Surrogate-model predictions

| Compound | Method | Remark | Work of separation [J/m²] |
|---|---|---|---|
| rhombohedral SrCeN2 (10-14)/orthorhombic Y3TaO7 (100) interface | ML-estimated r²SCAN+rVV10 | - | 1.44 |
| tetragonal TiAl (101)/tetragonal BaSe3 (100) interface | ML-estimated r²SCAN+rVV10 | this method failed a lab check: work of separation | 2.52 |
| Fm-3m NiO(100) on I-42d CdGeAs2(100) | ML-estimated r²SCAN+rVV10 | - | 0.91 |
| tetragonal CuMnAs (100)/hexagonal YGa2 (10-11) interface | ML-estimated r²SCAN+rVV10 | - | 1.96 |
| hexagonal WN (0001)/hexagonal TiSe (10-10) interface | ML-estimated r²SCAN+rVV10 | - | 3.25 |
| Pm-3m Ni3Si(100) on P42/mnm CoF2(100) | ML-estimated r²SCAN+rVV10 | this method failed a lab check: work of separation | 1.21 |
| trigonal Ti3O (0001)/cubic BaF2 (111) interface | ML-estimated r²SCAN+rVV10 | this method failed a lab check: work of separation | 1.12 |
| Im-3m K(111) on P63/mmc La(0001) | ML-estimated r²SCAN+rVV10 | - | 0.58 |
| Fd-3m NdPt2(100) on P6/mmm YSi2(10-10) | ML-estimated r²SCAN+rVV10 | - | 3.08 |
| La (001)/Ti-ended Ti2SC (0001) (211 MAX structure) | ML-estimated r²SCAN+rVV10 | this method has passed no lab check, and failed one on pairs that react | 2.38 |
| orthorhombic Pd2B (101)/rhombohedral Al6Ge5 (10-11) interface | ML-estimated r²SCAN+rVV10 | this method failed a lab check: work of separation | 2.49 |
| rhombohedral SrZrN2 (10-14)/monoclinic Al2Ge2O7 (110) interface | ML-estimated r²SCAN+rVV10 | - | 1.5 |
| cubic K2Se (111)/rhombohedral ZnPtF6 (01-12) interface | ML-estimated r²SCAN+rVV10 | - | 0.8 |
| orthorhombic Bi2GeO5 (110)/cubic Cu3NbSe4 (110) interface | ML-estimated r²SCAN+rVV10 | - | 0.94 |
| Fm-3m K2S(111) on R-3m MgAl2Se4(0001) | ML-estimated r²SCAN+rVV10 | - | 0.17 |
| hexagonal BaAg5 (11-21)/fcc Cu (111) interface | ML-estimated r²SCAN+rVV10 | - | 2.14 |
| bcc V (100)/orthorhombic Ta5B6 (010) interface | ML-estimated r²SCAN+rVV10 | - | 5.86 |
| NiAl (110)/CeO2 (111) (fluorite structure) | ML-estimated r²SCAN+rVV10 | this method failed a lab check: a work of adhesion's change between two substrates | 1.56 |
| hexagonal Ta4AlC3 (0001)/cubic Cu3Au (100) interface | ML-estimated r²SCAN+rVV10 | - | 4.49 |
| orthorhombic Zr2Se (100)/fcc Ac (111) interface | ML-estimated r²SCAN+rVV10 | - | 1.7 |
| tetragonal NbPd3 (001)/α-SrUO4 (01-12) interface | ML-estimated r²SCAN+rVV10 | this method failed a lab check: work of separation | 2.51 |
| cubic LaMg2 (111)/orthorhombic VB (001) interface | ML-estimated r²SCAN+rVV10 | - | 2.83 |
| Al (111)/TeO2 (101) (paratellurite structure) | ML-estimated r²SCAN+rVV10 | this method failed a lab check: a work of adhesion's change between two substrates | 2.55 |
| FeB-type ZrGe (110)/orthorhombic NbB (001) interface | ML-estimated r²SCAN+rVV10 | - | 3.65 |